# Neural-network predictions

| crystal | space group | functional | remark | highest zone-center phonon frequency [cm-1] |
|---|---|---|---|---|
| K6OCl4 | R-3c | ML-r2SCAN+rVV10 | without LO-TO splitting | 307 |
| RbTlPuF₆ | P3̄1c | ML-r2SCAN+U | without LO-TO splitting | 487 |
| Sr₃Al₃Ge₂ | Cmcm | ML-r2SCAN meta-GGA | without LO-TO splitting | 349 |
| C₃H₄N₄ | P1̄ | ML-r2SCAN+rVV10 | without LO-TO splitting | 3459 |
| CsInHf₇O₁₆ | P1 | ML-r2SCAN meta-GGA | without LO-TO splitting | 778 |
| Zr₄FeP | P4/mcc | ML-r2SCAN meta-GGA | without LO-TO splitting | 291 |
| CaIn₂P₂ | P6₃/mmc | ML-HSE06 hybrid DFT | without LO-TO splitting | 305 |
| Sc₃B₂₀ | Cmmm | ML-r2SCAN meta-GGA | without LO-TO splitting | 1304 |
| RbSrTiNbO₆ | Cm | ML-HSE06 hybrid DFT | without LO-TO splitting | 880 |
| LaMnBi₃Se₆O | P6₃mc | ML-r2SCAN meta-GGA | without LO-TO splitting | 390 |
| Fe₂F₅·2H₂O | C2/c | ML-r2SCAN+U | without LO-TO splitting | 3656 |
| Sr₂TeSe₅ | Cm | ML-r2SCAN+rVV10 | without LO-TO splitting | 224 |